| Formula | Symmetry | Case | Theory | Remark | Result |
|---|---|---|---|---|---|
| dolomite-type CoCa(CO3)2 | - | (10-11) slab | ML-r²SCAN | - | γ_surf 0.65 J m⁻² |
| ordered Ca0.25Sr3.75Ti3O12 | P1 | - | ML-r²SCAN | - | hole effective mass 4.7 mₑ |
| amorphous Al0.77La0.14Hf0.09O1.54 | - | - | ML-r2SCAN with HSE06's shift | a learned potential made the glass; this method failed a lab check | estimated Eg (Tauc) 6.16 eV |
| MgZrGa | I4/mmm | - | ML-r²SCAN | - | ρ(300 K) 27.2 μΩ-cm |
| MgMn2F6 | R-3 | - | ML-r2SCAN+U | - | formation energy -3.19 eV per atom |
| ordered Cs2.5Li2.5GdMo4O16 | I41/a | absolute temperature 300 K | ML-r²SCAN | - | isotope-pure lattice thermal conductivity (LTC) 0.81 W/m-K |
| RbOsCl6 | P21/c | - | ML-HSE06 | - | estimated bandgap energy 2.20 eV |
| SrGa2SeS3 | Fddd | (111) surface, from the bulk band edges | ML-HSE06 | - | ionization energy 6.54 eV |
| amorphous SiO2/HfO2 with an oxide layer of Hf, at 10.9×10¹⁴ cations/cm² | - | - | ML-r²SCAN | a learned potential made the glass; this method failed a lab check; the HfO2 is largely crystalline | Vt shift -0.171 V |
| DyH2(110)/MgWO4(010) stack | - | - | ML-r2SCAN+rVV10 | this method failed a lab check | work per unit area to separate the interface into two free surfaces 1.33 J m⁻² |
| ZnV2O6 | P42/mnm | vanadium on the Zn site, growth conditions most conducive to defect formation | ML-r2SCAN with HSE06 band edges | further charges may be stable | E_form (EF at midgap) -1.70 eV |
| amorphous hafnium silicon zirconium oxynitride (Si/(Hf+Si+Zr) = 0.26, Zr/(Hf+Si+Zr) = 0.16, N/(N+O) = 0.1) | - | - | ML-r2SCAN+rVV10 | a learned potential made the glass | formation energy -3.28 eV per atom |
| Co2Si | I4/mmm | Co migration by the interstitial mechanism, path: the easiest | ML-r2SCAN on a learned potential's paths | - | migration barrier 0.44 eV |
| FeGa2(PO4)3 | C2 | - | ML-HSE06 | - | clamped-ion dielectric permittivity ε(∞) 2.58 |
| Zr11Ni4Zn9 | R-3m | - | ML-r²SCAN | - | bare plasma frequency ωpl 1.98 eV |
| ordered Rb3Mg0.125Cd0.875I5 | I-4m2 | - | ML-HSEsol | - | formation energy -1.35 eV per atom |
| amorphous Ge0.36Te0.33Se0.13S0.18 | - | - | ML-r2SCAN+rVV10 | a learned potential made the glass | formation energy -0.08 eV per atom |
| MgScZr2V4 | Imma | neutral Mg monovacancy, μ_Mg at the Mg-rich limit | ML-r²SCAN | - | defect formation enthalpy ΔHf 1.85 eV |
| K3BeH5 | I4/mcm | (101) surface, from the bulk band edges | ML-HSE06 | - | ionization energy 5.13 eV |
| Tl3GeF7 | P4/mbm | F migration by the vacancy mechanism, charge: -1, path: the easiest | ML-r2SCAN on a learned potential's paths | - | migration barrier 0.14 eV |
| amorphous In0.13Sb0.15B0.11Se0.61 | - | - | ML-r2SCAN+rVV10 | a learned potential made the glass | Young's modulus of elasticity 22.6 GPa |
| Nd3Sm3Re2O16 | Pbcn | - | ML-HSE06 | 4f levels left out | estimated bandgap energy 3.28 eV |
| Er/β-Ga2O3(100) Schottky contact | - | - | ML-r²SCAN | - | interface energy -6.94 J m⁻² |
| Cu2CoSn3S8 | R-3m | - | ML-r²SCAN | - | formation energy -0.48 eV per atom |